Bi12Fe4Sr (space group Im-3, #204) was studied in ML-r2SCAN+rVV10, where its estimated electronic band gap equals 0.00 eV.